Surrogate-model predictions

4H-SiC, S replacing a C atom paired with an Y atom occupying a Si site
functional: surrogate HSE06
binding energy associated with S_C(+1) + Y_Si(-1) → S_C–Y_Si(0): 1 eV

wurtzite ZnO (P63mc), nearest-neighbor pair of silicon replacing a zinc atom and cadmium in place of one zinc atom
functional: surrogate HSE06
binding energy (positive if they attract) (Fermi level at mid-gap): 0.16 eV

Si, Ni_Si–V_Si complex, q = -1, diamond-cubic
functional: ML-estimated HSE06
hopping barrier for long-range diffusion: 1.23 eV

HfO2 (P21/c), N migration by the interstitial mechanism, monoclinic, charge +3
functional: ML-estimated r2SCAN
migration barrier: 1.91 eV